Estimates, from a fitted model

For each compound: ML-estimated enthalpy of formation from the elements [eV/atom]; ML-estimated Debye θ [K]
Na3BH6 = -0.30 415